# Estimates from a network trained on simulations

Within ML-r2SCAN with HSE06 band edges, the O vacancy in double perovskite Ba2DyNbO6 (remark: further charges may be stable; 4f levels left out) is found to have a donor level (1+/0) above E_v of 4.11 eV.

Na5Li3Br8 (No. 166) was studied in ML-DFT (r2SCAN), where its static k value equals 9.7.

Within ML-DFT (r2SCAN), SrB2O4 (No. 5) is found to have an average linear thermal expansion coefficient at 300 K of 10.1 ×10⁻⁶ K⁻¹.

Within ML-r2SCAN+U and HSE06, La2NiF8 (No. 12) is found to have a static k value of 9.6.

Within ML-r2SCAN+rVV10, HfTi2Ge (No. 63) is found to have a K_0 of 134 GPa.

Be(0001) on top of scheelite-structured LiYF4(101) was studied in ML-r2SCAN+rVV10 (remark: this method failed a lab check), where its work of separation equals 0.37 J/m2.

Within ML-r2SCAN+rVV10, AsTeCl9 (Ima2) is found to have a m_h of 3.5 m0.

Within ML-DFT (r2SCAN), the (100) surface of ZrZnSb (Pnma) is found to have a WF of 4.15 eV.

LaSe in contact with Ge(110) was studied in ML-DFT (r2SCAN), where its interfacial energy γ equals 0.64 J/m2.

Within ML-HSE06, on the structure from r2SCAN+U, Li4Ni3Ti5O16 (No. 8) is found to have an optical permittivity ε_opt of 5.09.

Within ML-r2SCAN+rVV10 with HSE06 band edges, Zn(0001) on K-ended KMgF3(001) (cubic perovskite structure) is found to have an n-type barrier height of 4.86 eV.

Within ML-DFT (r2SCAN), a Be3Ti electrode on HfO2, with 4.5 interfacial O atoms per nm² (remark: a learned potential made the glass) is found to have a work of adhesion W_ad for rigid separation of 3.53 J/m2.

TlCu2SnF8 (No. 2) was studied in ML-hybrid DFT (HSE06), where its predicted VBM–CBM gap equals 0.05 eV.

V4ICl3O4 (No. 59) was studied in ML-r2SCAN+U+rVV10 and HSE06, where its static k value equals 8.1.

Sr4As2Se (Fd-3m) was studied in ML-r2SCAN+rVV10, where its E_f equals -1.52 eV per atom.

Pnma GdAlO3(100) on F-43m ScPtSb(110) was studied in ML-r2SCAN+rVV10 with HSE06 band edges (remark: 4f levels left out), where its valence band offset of GdAlO3 with respect to ScPtSb equals -4.31 eV.